# ML estimates for possibly hypothetical materials

ML-DFT (r2SCAN) run on Li₄Pt₃Sb in No. 155 finished: interband part of Im ε(ω) at a photon energy of 1 eV = 26.7
ML-DFT (r2SCAN) run on Ca5CuZn4 in P4/mmm finished: interband part of Im ε(ω) at a photon energy of 0.75 eV = 13.7
ML-r²SCAN+rVV10 run on TlAgZnGeS₄ in No. 82 finished: stiffness matrix element C33 = 62 GPa
ML-r²SCAN+rVV10 run on Cu₂CdSnTe₄ in No. 82 finished: stiffness matrix element C13 = 44 GPa
ML-DFT (r2SCAN) run on NiMn₃Ga₄ in No. 146 finished: interband part of Im ε(ω) at a photon energy of 1.25 eV = 33.1
ML-r²SCAN+U run on TlKUBr6 in P-31c finished: spacing of the two lowest conduction bands in the spin channel of the CBM = 0.00 eV
ML-DFT (r2SCAN) run on Sr₂GeO₄ in No. 14 finished: sum of IR intensities = 3752 km/mol
ML-DFT (r2SCAN) run on Y3Mg3PdCuAg in P-6 finished: tensile modulus = 57 GPa
ML-r²SCAN+rVV10 run on amorphous Se25Te75 (remark: a learned potential made the glass) finished: average bond length d_avg = 2.739 Å
ML-DFT (r2SCAN) run on Sr₂SeO₅ in No. 15 finished: E_coh = 4.55 eV per atom
ML-r²SCAN+rVV10 shifted to the HSE06 gap run on RbTlPdBr₄Cl₂ in No. 12 finished: static refractive index n(0) = 2.10
ML-r²SCAN+rVV10 run on Rb₂Li₂HfTe₄ in No. 21 finished: E_coh = 3.56 eV per atom
ML-r²SCAN+rVV10 run on Fm-3m YSe(100) on Im-3m W(100) finished: Φ(film) − Φ(substrate) = -1.70 eV
ML-DFT (r2SCAN) run on Hf3Mn4Sb4 in Pm finished: RMS Fermi velocity = 2.22 ×10⁵ m/s
ML-DFT (r2SCAN) run on Y₂HfSe₄ in No. 12 finished: widest phononic band gap = 3 cm⁻¹
ML-DFT (r2SCAN) run on Sc₅Ta₃V₂As₆N₄ in No. 12 finished: stiffness matrix element C12 = 84 GPa
ML-DFT (r2SCAN) run on MoO₂F₂ in No. 82 finished: logarithmic derivative of the magnetic moment with respect to volume = 0.12
ML-r²SCAN+rVV10 run on Zr₂GaTaS₄ in No. 156 finished: atomic volume = 19.5 Å³ per atom
ML-DFT (r2SCAN) run on Zr₃MoN₄ in No. 31 finished: interband part of Im ε(ω) at a photon energy of 0.5 eV = 47
ML-DFT (r2SCAN) run on HoIn in Cmcm finished: stiffness matrix element C13 = 49 GPa
ML-DFT (r2SCAN) run on FeIr₃Zn₂ in No. 123 finished: real part ε1 of the complex permittivity for 633 nm light = 4.5
ML-DFT (r2SCAN) run on Hf₂TaIr in No. 123 finished: interband part of Im ε(ω) at a photon energy of 3 eV = 12.6
ML-r²SCAN with HSE06 band edges run on LiSiSe₂ in No. 2, iodine dopant on a selenium site (I_Se), in the growth that favours it most (remark: further charges may be stable) finished: energy of formation for net charge 0 with the electron chemical potential at the VBM = 2.00 eV
ML-DFT (r2SCAN) run on Zn₃GaInO₆ in No. 160, at 300 K finished: four-phonon percentage of the total scattering rate of heat-carrying phonons = 7.2